Surrogate-model predictions for real and hypothetical materials (not first-principles results):

Crystal  Space group  Theory  T$_{lum}$ (film thickness 10 nm) [%]
Ti$_{2}$Si$_{2}$Cu$_{2}$InRu  No. 115  ML-DFT (r2SCAN)  22.8
La$_{3}$Cu$_{2}$Zn$_{2}$As$_{4}$  No. 164  ML-DFT (r2SCAN)  32.4
Sc$_{2}$Fe$_{12}$B$_{7}$  No. 147  ML-DFT (r2SCAN)  22.9
cubic Laves phase YbCo$_{2}$  -  ML-DFT (r2SCAN)  20.5
Ir$_{4}$Bi$_{3}$Sb$_{2}$S$_{3}$  No. 146  ML-r²SCAN+rVV10  25.2
Ba$_{2}$AgZn$_{3}$  No. 69  ML-DFT (r2SCAN)  46.3
Zr6Ga2B3C  P-6  ML-DFT (r2SCAN)  26.7
Ti$_{6}$MoIn  No. 166  ML-DFT (r2SCAN)  21.2
PdZr$_{2}$Ti$_{2}$  No. 127  ML-DFT (r2SCAN)  20.1
Ti12V15GaGe2Mo  P42/mnm  ML-DFT (r2SCAN)  20.7
Sc$_{3}$Zn$_{3}$Pd$_{2}$Au$_{4}$  No. 65  ML-DFT (r2SCAN)  36.9
Sn$_{2}$TlTe  No. 141  ML-r²SCAN+rVV10  13.5
Rh$_{3}$IrGe$_{4}$  No. 6  ML-DFT (r2SCAN)  22.9
Mg$_{8}$Ga$_{2}$Rh  No. 71  ML-DFT (r2SCAN)  13.1
Ba$_{2}$Ni$_{6}$Pd$_{2}$Rh  No. 81  ML-DFT (r2SCAN)  25.6
Ba$_{2}$ZnGaP  No. 11  ML-r²SCAN+rVV10  44.8
La$_{4}$GaSe$_{2}$As  No. 123  ML-r²SCAN+rVV10  54.2
MgGe$_{4}$Al  No. 191  ML-DFT (r2SCAN)  24.0
Y$_{2}$GeSb  No. 63  ML-DFT (r2SCAN)  31.1
NdCoB  No. 129  ML-DFT (r2SCAN)  31.4
Sr$_{2}$Ni$_{6}$P$_{3}$  No. 189  ML-DFT (r2SCAN)  27.0
SrCa$_{2}$Si$_{2}$  No. 11  ML-DFT (r2SCAN)  27.4
Zr$_{5}$Al$_{3}$P  No. 193  ML-DFT (r2SCAN)  24.7
Ca$_{5}$Ce$_{2}$Bi$_{3}$Se$_{6}$S$_{4}$  No. 36  ML-DFT (r2SCAN)  62.7